According to ML-r2SCAN, orthorhombic MgAu3 in Cmcm has a ħω_p of 7.1 eV.
According to ML-r2SCAN, FeGaSi in Fddd has a ħω_p of 2.9 eV.
At the ML-r2SCAN level, hexagonal CaRhIn in P-62m shows a ħω_p of 3.8 eV.
According to ML-r2SCAN, tetragonal Ba4SrCa2Mg27Sn2 in P4/nmm has a ħω_p of 2.8 eV.
At the ML-r2SCAN level, monoclinic Pd13In9 in C2/m shows a ħω_p of 4.6 eV.
According to ML-r2SCAN, orthorhombic La2RhGa5 in Cmcm has a ħω_p of 2.7 eV.
According to ML-r2SCAN, hexagonal Zn4IrPd3Ru4 in P-6 has a ħω_p of 3.7 eV.
At the ML-r2SCAN level, La3Ni8Cu in R3m shows a ħω_p of 2.2 eV.